{"compound": "Al5LaPt2", "space_group": "#71", "method": "ML-r2SCAN meta-GGA", "bulk modulus [GPa]": 111}
{"compound": "In0.5625Ga0.4375As/GaSb on In0.875Al0.125As(001)", "method": "ML-HSE06 + spin-orbit coupling", "remark": "this method failed a lab check", "hole barrier from the first layer into the second [eV]": -0.6}
{"compound": "Br5Cs2LiPb", "space_group": "#36", "method": "ML-r²SCAN+rVV10", "predicted band gap [eV]": 3.5}
{"compound": "Tl4PuS4", "space_group": "C2/m", "method": "ML-HSE06 hybrid DFT", "predicted band gap [eV]": 1.1}
{"compound": "BiBr10K2Na2Tl", "space_group": "#146", "method": "ML-r²SCAN+rVV10", "mean electron effective mass [electron masses]": 1.5}
{"compound": "Be2O5Zn3", "space_group": "#47", "method": "ML-r2SCAN meta-GGA", "shear modulus [GPa]": 63}
{"compound": "monolayer PtS2 on Nb2CS2", "method": "ML-r²SCAN+rVV10", "unrelaxed work of separation [J/m²]": 0.3}
{"compound": "Cu3HgS4", "space_group": "#160", "system": "migration of the Hg vacancy, ion charge: 2, path: the easiest", "method": "ML-r²SCAN on a learned potential's paths", "migration barrier [eV]": 0.7}
{"compound": "boron nitride (BN)", "space_group": "#194", "system": "substitutional Si on the B site", "method": "ML-HSE06 hybrid DFT", "remark": "further charges may be stable", "transition level above valence band (+1/0) [eV]": 2.9}
{"compound": "PbHfO3/NaTaO3 heterojunction, pseudomorphic on SrTiO3(001)", "method": "an ML model of a dielectric-dependent hybrid + spin-orbit coupling", "remark": "this method failed a lab check", "hole barrier from the first layer into the second [eV]": 1.2}
{"compound": "ZnCuSbPdS", "space_group": "Cmc21", "system": "(010) surface", "method": "an ML model of the study of adsorption in HSE06 (starting from r²SCAN+rVV10's structures)", "adsorption energy of CO by HSE06 [eV]": -0.5}
{"compound": "B2Bi9Co3O22Ra", "space_group": "#134", "method": "ML-r²SCAN+U", "bulk modulus [GPa]": 85}
{"compound": "IrMgRuTi", "space_group": "#216", "method": "ML-r2SCAN meta-GGA", "bulk modulus [GPa]": 197}
{"compound": "Zn2Si3HgAu6Se12", "space_group": "I222", "method": "ML-HSE06 hybrid DFT", "predicted band gap [eV]": 1.8}
{"compound": "NaCl(100)/rhombohedral In2O3(01-12) interface", "method": "ML-r²SCAN+rVV10 with HSE06 band edges", "valence offset (film less substrate) [eV]": -1.0}
{"compound": "amorphous Al0.4Mg0.36Sc0.24O1.32", "method": "an ML model of a learned potential", "density [g/cm³]": 3.2}
{"compound": "amorphous S0.41Se0.32Ag0.27", "method": "ML-r²SCAN with HSE06's shift", "remark": "a learned potential made the glass; this method failed a lab check", "predicted Tauc gap [eV]": 0.8}
{"compound": "In3Te16Zr6", "space_group": "#74", "method": "ML-r²SCAN+rVV10", "plasma frequency [eV]": 1.3}
{"compound": "elemental rhodium (Rh)", "system": "Al in dilute solid solution", "method": "ML-r2SCAN meta-GGA", "heat of solution from its element [eV]": -2.0}
{"compound": "BeSiAsSb", "space_group": "I212121", "system": "Sb vacancy", "method": "ML-r²SCAN with HSE06 band edges", "remark": "further charges may be stable", "transition level above valence band (0/-1) [eV]": 0.6}
{"compound": "AlGaSb (Al content 37.5%)/Zn0.5Mg0.5Se0.125Te0.875 heterojunction, pseudomorphic on GaAs0.5Sb0.5(001)", "method": "ML-HSE06 + spin-orbit coupling", "remark": "this method failed a lab check", "electron barrier from the first layer into the second [eV]": 0.2}
{"compound": "film of IrO2 on SiGe(001)", "method": "ML-r2SCAN meta-GGA", "interface energy [J/m²]": -4.0}
{"compound": "Au9NaZn3(010) surface", "space_group": "#12", "method": "ML-GGA-PBEsol", "surface energy [J/m²]": 0.9}
{"compound": "Mn2GaPaO6", "space_group": "R3", "method": "ML-r2SCAN meta-GGA", "electronic permittivity by r2SCAN": 4.8}